Predictions of a model fitted to DFT for known or invented materials:

When the β-(Al0.75In0.25)2O3/β-(Al0.25Ga0.75)2O3 interface grown on β-Al1.25Ga0.75O3(010) is calculated with an ML model of a dielectric-dependent hybrid+SOC (remark: this method failed a lab check), the band offset VBM(β-Al1.5In0.5O3) − VBM(β-Al0.5Ga1.5O3) is -0.26 eV.

We ran an ML model of a dielectric-dependent hybrid+SOC on the β-(In0.25Ga0.75)2O3/β-Al1.25In0.5Ga0.25O3 interface grown on β-Al0.25Ga1.75O3(−201) (remark: this method failed a lab check) and found that its band offset VBM(β-In0.5Ga1.5O3) − VBM(β-Al1.25In0.5Ga0.25O3) is 0.24 eV.

We ran an ML model of a dielectric-dependent hybrid+SOC on the β-Al0.25In0.5Ga1.25O3/β-(In0.125Ga0.875)2O3 interface grown on β-Ga2O3(−201) (remark: this method failed a lab check) and found that its band offset VBM(β-Al0.25In0.5Ga1.25O3) − VBM(β-In0.25Ga1.75O3) is 0.23 eV.

We ran an ML model of a dielectric-dependent hybrid+SOC on the β-AlIn0.25Ga0.75O3/β-AlGaO3 interface grown on β-Al0.5Ga1.5O3(−201) (remark: this method failed a lab check) and found that its band offset VBM(β-AlIn0.25Ga0.75O3) − VBM(β-AlGaO3) is 0.20 eV.